We used a machine-learned model to estimate what the named method would give for every value below; these are not calculations or measurements. Some random noise has been added.

For the binding energy E_b for neutral pair from neutral constituents (energy released on pairing) of Y on Si's site next to interstitial Cl in diamond cubic Si (Fd-3m), estimated HSE yields 2.45 eV.
The table lists the estimated HSE total binding energy (energy released on assembling the neutral cluster from isolated neutral defects) for the dopant-decorated vacancy Te2Se2V in Si (elemental silicon) as 10.6 eV.
According to estimated HSE, the pairing energy (neutral defects, positive if bound) for the Mo-Cl pair (Mo_i–Cl_i) in Si (elemental silicon) equals about 0.11 eV.
The short answer is that the estimated r2SCAN+rVV10 work of separation (relaxed separated slabs minus the joined interface, per unit area, with the impurity on its preferred side) for Ru(0001) in contact with LiF(001) across an interface containing 5.8 atoms of N per square nanometre (remark: this method failed a lab check: a work of adhesion's change between two substrates) is about 0.28 J/m².
Here the binding energy (positive if they attract) (between neutral defects) for Mg on Ge's site next to interstitial Mn in diamond-cubic Ge (Fd-3m) is given by estimated HSE as 2.1 eV.
